Predictions of a model fitted to DFT for known or invented materials

Compound	Space group	Functional	Remark	Result
Na3SnP2	Imma	ML-r2SCAN+rVV10	-	shear modulus 16.5 GPa
a-Si-Sr-O (cation ratio Si:Sr = 62:38)	-	ML-r²SCAN	a learned potential made the glass	static dielectric constant 7.8
NaUTiO5	C2/c	ML-r2SCAN+U	-	shear modulus 35.3 GPa
LiRuO3·H2O	P21/m	ML-r2SCAN+rVV10	-	bulk modulus 84 GPa
Nd4Lu2Mo3O18	P-31m	ML-r²SCAN	-	electronic permittivity 4.87
In(101)/ML SnO contact	-	ML-r2SCAN+rVV10	-	unrelaxed work of separation 0.37 J/m²
PbSe(111)/Cu2CdSnTe4(001) junction	-	ML-r2SCAN+rVV10 with HSE06 band edges	-	valence offset (film less substrate) 0.29 eV
Sm2(CN2)NI	Cmmm	ML-r²SCAN	-	shear modulus 30.2 GPa